These calculated values have been blurred a little, so none is exact.

Approximate HSE06 puts the metastable transition level below conduction band (+5/+4) for Hf on Y's site next to N on O's site in cubic Y2O3 (Ia-3) (remark: Hf_Y–N_O(+5) may not be converged) at about 4.46 eV.
Approximate HSE06 predicts the metastable transition level below conduction band (+1/0) for Ge on Al's site next to Zr on Al's site in wurtzite AlN (P63mc) to be 2.16 eV.
Result for a pair made of Hf replacing La and Hf replacing La in hexagonal lanthanum oxide (P-3m1) (remark: a level of Hf_La–Hf_La(-1) may be missing), approximate HSE06 level, metastable transition level below conduction band (-1/-2): about 0.17 eV.
In this work, the metastable transition level below conduction band (+4/+3) for a vacancy of O next to a vacancy of O in HfO2 (Pca21) at the approximate HSE06 level is 2.42 eV.
If you need the metastable transition level below conduction band (0/-1) for a pair made of Al replacing Zr and Al replacing Zr in monoclinic zirconia (P21/c), approximate HSE06 gives 3.37 eV.
In the approximate HSE06 description of a pair made of C replacing O and La replacing Zr in monoclinic HZO (Pc, an ordered alloy), the metastable transition level below conduction band (-1/-2) is about 1.45 eV.
If you need the metastable transition level below conduction band (0/-1) for a pair made of Lu replacing Hf and Y replacing Hf in m-hafnium oxide, approximate HSE06 gives 3.7 eV.
System: C on O's site next to Mg on Hf's site in monoclinic HfO2 (P21/c) (remark: the host may rearrange around C_O–Mg_Hf(+4); C_O–Mg_Hf(+4) may not be converged); functional: approximate HSE06; metastable transition level below conduction band (+4/+3): 2.10 eV.
Approximate HSE06 metastable transition level below conduction band (+1/0) for a pair made of N replacing O and N replacing O in beta-gallium oxide: about 2.72 eV.
